Machine-learning estimates, not calculations

La3TaO7 (100) with a Mn2Au (001) overlayer / ML-estimated r2SCAN+rVV10 (remark: this method failed a lab check: work of separation) / ideal work of separation (W_sep) 1.33 J/m2
Hf5Ge3 (10-10) with a ZrN (100) overlayer / ML-estimated r2SCAN+rVV10 / ideal work of separation (W_sep) 3.08 J/m2
SrO (100) with a ScPt3 (100) overlayer / ML-estimated r2SCAN+rVV10 (remark: this method failed a lab check: work of separation) / ideal work of separation (W_sep) 1.05 J/m2
TaB2 (10-11) with a Ta (110) overlayer / ML-estimated r2SCAN+rVV10 / ideal work of separation (W_sep) 4.49 J/m2